amorphous Si<sub>0.44</sub>Ba<sub>0.21</sub>B<sub>0.19</sub>Al<sub>0.16</sub>O<sub>1.615</sub> | ML-r2SCAN+rVV10 (remark: a learned potential made the glass) | E 52 GPa